Predictions of a model fitted to DFT for real and hypothetical materials (not first-principles results).

ML-r2SCAN+rVV10 with HSE06 band edges run on trigonal ZrSe2(0001)/cubic Si(110), fit 2 finished: valence-band edge of the film above that of the substrate = 0.10 eV
ML-r2SCAN+rVV10 run on triclinic CaSn2F6(113) slab (space group P-1) finished: ionisation energy = 6.17 eV
ML-r²SCAN run on PtZn on Ge(110) finished: interfacial energy γ = 0.66 J/m^2
ML-PBE0 run on monoclinic Mg3PbTi8F40 (space group Cm) finished: formation energy = -3.56 eV atom⁻¹